Task: estimate the ML-r2SCAN+rVV10 with HSE06 band edges result for BaO(100) [Fm$\bar{3}$m] on top of InGaO$_{3}$(0001) [P6$_{3}$/mmc].
Answer: conduction band offset of BaO with respect to InGaO$_{3}$ 2.86 eV

Task: estimate the ML-r2SCAN+rVV10 with HSE06 band edges result for NaBr(110) [Fm$\bar{3}$m] on top of Pr$_{2}$O$_{3}$(01$\bar{1}$1) [P$\bar{3}$m1], coincidence cell 3 (remark: 4f levels left out).
Answer: conduction band offset of NaBr with respect to Pr$_{2}$O$_{3}$ -0.53 eV

Task: estimate the ML-r2SCAN+rVV10 with HSE06 band edges result for KI(100) [Fm$\bar{3}$m] on top of ZnS(110) [F$\bar{4}$3m].
Answer: conduction band offset of KI with respect to ZnS 1.11 eV

Q: What does ML-r2SCAN+rVV10 with HSE06 band edges give for Sr$_{2}$In$_{2}$O$_{5}$(100) [Ima2] on top of XeF$_{2}$(101) [I4/mmm], coincidence cell 2?
A: The conduction band offset of Sr$_{2}$In$_{2}$O$_{5}$ with respect to XeF$_{2}$ is 0.89 eV.

Task: estimate the ML-r2SCAN+rVV10 with HSE06 band edges result for Ga$_{2}$O$_{3}$(10$\bar{1}$1) [R$\bar{3}$c] on top of Ag$_{2}$SiS$_{3}$(001) [P2$_{1}$/c].
Answer: conduction band offset of Ga$_{2}$O$_{3}$ with respect to Ag$_{2}$SiS$_{3}$ -0.20 eV

Q: What does ML-r2SCAN+rVV10 with HSE06 band edges give for NaCl(100) [Fm$\bar{3}$m] on top of Ca$_{3}$SnO(110) [Pm$\bar{3}$m]?
A: The conduction band offset of NaCl with respect to Ca$_{3}$SnO is 0.04 eV.

Task: estimate the ML-r2SCAN+rVV10 with HSE06 band edges result for SnS$_{2}$(0001) [P$\bar{3}$m1] on top of SrO$_{2}$(001) [I4/mmm].
Answer: conduction band offset of SnS$_{2}$ with respect to SrO$_{2}$ -3.23 eV

Q: What does ML-r2SCAN+rVV10 with HSE06 band edges give for Th$_{2}$N$_{2}$Te(101) [I4/mmm] on top of Ca$_{3}$PN(110) [Pm$\bar{3}$m]?
A: The conduction band offset of Th$_{2}$N$_{2}$Te with respect to Ca$_{3}$PN is -0.27 eV.

Task: estimate the ML-r2SCAN+rVV10 with HSE06 band edges result for CuAlTe$_{2}$(001) [I$\bar{4}$2d] on top of TiO$_{2}$(110) [P4$_{2}$/mnm].
Answer: conduction band offset of CuAlTe$_{2}$ with respect to TiO$_{2}$ 1.11 eV

Task: estimate the ML-r2SCAN+rVV10 with HSE06 band edges result for Ca$_{2}$Al$_{2}$O$_{5}$(010) [Ima2] on top of YScO$_{3}$(110) [Pnma].
Answer: conduction band offset of Ca$_{2}$Al$_{2}$O$_{5}$ with respect to YScO$_{3}$ -0.81 eV

Task: estimate the ML-r2SCAN+rVV10 with HSE06 band edges result for InGaSb$_{2}$(001) [P$\bar{4}$m2] [zincblende (100)] on top of RuSe$_{2}$(100) [Pa$\bar{3}$].
Answer: conduction band offset of InGaSb$_{2}$ with respect to RuSe$_{2}$ 0.14 eV

Q: What does ML-r2SCAN+rVV10 with HSE06 band edges give for RbAlF$_{4}$(001) [P4/mbm] on top of CdAs$_{2}$O$_{6}$(10$\bar{1}$0) [P$\bar{3}$1m]?
A: The conduction band offset of RbAlF$_{4}$ with respect to CdAs$_{2}$O$_{6}$ is 5.98 eV.